Values estimated by a neural network for materials that may not exist (not first-principles results)

crystal; symmetry; system; theory; remark; result
TiZrGe4O12(100) surface; C2, No. 5; -; ML-DFT (r2SCAN); -; ionisation energy 8.18 eV
GaLi3I4; F-43m, No. 216; -; ML-r2SCAN+rVV10; -; formation energy per atom -1.04 eV atom⁻¹
RuFeBa3O6(001) surface; P21/c, No. 14; -; ML-r2SCAN+U; -; ionisation energy 2.47 eV
Ga7InP8; F-43m; (100) surface, from the bulk band edges; ML-hybrid DFT (HSE06); -; ionisation energy 5.26 eV
Au2ZnGeS4; P-4, No. 81; -; ML-r2SCAN, without spin-orbit coupling, averaged at 300 K, over all directions; -; mean hole effective mass m_h* 0.80 mₑ
Fm-3m HfB12(100) on R-3 CaSnO3(10-14); -; -; ML-r2SCAN+rVV10 with HSE06 band edges; this method failed a lab check; electron injection barrier 0.71 eV
amorphous Sc2Si2O7 on 3C-SiC; -; -; ML-r2SCAN with hybrid band edges; "a learned potential made the glass; this method failed a lab check"; electron injection barrier 3.00 eV
Au(001) coating on AlN(11−20) (wurtzite structure); -; -; ML-r2SCAN+rVV10 with HSE06 band edges; -; electron injection barrier 3.32 eV